Rough figures, taken from calculations and perturbed at random

{"formula": "β-Ga2O3", "case": "nearest-neighbor pair of Li at a Ga site and a Ca_Ga substitution", "xc": "approximate HSE06", "remark": "the host may rearrange around Ca_Ga–Li_Ga(+1)", "binding energy (attraction positive) for Ca_Ga(0) + Li_Ga(+1) → Ca_Ga–Li_Ga(+1) [eV]": 1.27}
{"formula": "HfO2", "sg": "Pca21", "case": "La on Hf's site next to Y on Hf's site", "xc": "approximate HSE06", "remark": "the host may rearrange around La_Hf–Y_Hf(+2); the host may rearrange around La_Hf(+1); the host may rearrange around Y_Hf(+1)", "energy lowering upon pairing, La_Hf(+1) + Y_Hf(+1) → La_Hf–Y_Hf(+2) [eV]": 0.99}
{"formula": "4H-SiC", "case": "interstitial C atom and a single S atom replacing C side by side", "xc": "approximate HSE06", "remark": "S_C–C_i(0) has rearranged away from the named sites", "binding energy (positive if they attract) (S_C(+1) + C_i(-1) → S_C–C_i(0)) [eV]": 2.53}
{"formula": "wurtzite GaN", "case": "interstitial H in the first coordination shell of a single Li atom replacing Ga", "xc": "approximate HSE06", "equilibrium binding energy at mid-gap [eV]": 2.72}
{"formula": "c-In2O3", "case": "Zr_In-Zr_In complex", "xc": "approximate HSE06", "neutral-state association energy [eV]": -0.18}
{"formula": "HfZrO4", "sg": "Pc", "case": "Ti_Hf substitution beside F on the O site, an ordered alloy", "xc": "approximate HSE06", "association energy for F_O(+1) + Ti_Hf(+1) → F_O–Ti_Hf(+2) [eV]": 0.29}
{"formula": "wurtzite AlN", "sg": "P63mc", "case": "C on N's site next to a vacancy of Al", "xc": "approximate HSE06", "remark": "C_N–v_Al(+2) can rearrange into a lower defect; C_N–v_Al(+2) may not be converged; C_N–v_Al can rearrange into a lower defect; v_Al can rearrange into a lower defect", "binding energy of the pair in charge state +2 [eV]": 5.92}
{"formula": "alpha-Al2O3", "case": "complex of Ge in place of one Al atom and an O interstitial", "xc": "approximate HSE06", "remark": "the host may rearrange around O_i(+2)", "binding energy evaluated at the valence band's top [eV]": -0.69}
{"formula": "SiGe, ordered as zinc blende (the real alloy is random)", "case": "P replacing a Ge atom beside B on the Si site", "xc": "approximate HSE06", "remark": "B_Si–P_Ge(0) can rearrange into a lower defect; B_Si(-1) can rearrange into a lower defect", "binding energy (attraction positive) for B_Si(-1) + P_Ge(+1) → B_Si–P_Ge(0) [eV]": 0.4}
{"formula": "monoclinic ZrO2", "case": "Y in place of one Zr atom beside a C atom occupying an O site", "xc": "approximate HSE06", "remark": "C_O–Y_Zr(+5) may not be converged; C_O(+6) may not be converged", "energy gain upon C_O(+6) + Y_Zr(-1) → C_O–Y_Zr(+5) [eV]": 1.21}
{"formula": "silicon", "case": "Ga on Si's site next to a vacancy of Si", "xc": "approximate HSE06", "charge-neutral pair binding energy [eV]": 2.06}
{"formula": "wurtzite ZnO", "case": "complex of Ag replacing a Zn atom and a S atom occupying an O site", "xc": "approximate HSE06", "binding energy with pair and constituents neutral [eV]": 0.92}
{"formula": "zinc-blende GaAs", "case": "As substituting for Ga next to B at a Ga site", "xc": "approximate HSE06", "pair binding energy at total charge +2 [eV]": -0.38}
{"formula": "alpha-quartz SiO2", "case": "substitutional S on the O sublattice paired with interstitial F", "xc": "approximate HSE06", "remark": "F_i can rearrange into a lower defect", "binding energy (positive if they attract) (between neutral defects) [eV]": 1.61}
{"formula": "litharge-type SnO", "case": "nearest-neighbour configuration of the H_i defect and one H atom in an interstitial position", "xc": "approximate HSE06", "binding energy (positive if they attract) (Fermi level at mid-gap) [eV]": 0.75}
{"formula": "MgO", "sg": "Fm-3m", "case": "complex of F substituting for O and N substituting for O at nearest-neighbour separation", "xc": "approximate HSE06", "binding energy (positive if they attract) (F_O(+1) + N_O(+1) → F_O–N_O(+2)) [eV]": -0.48}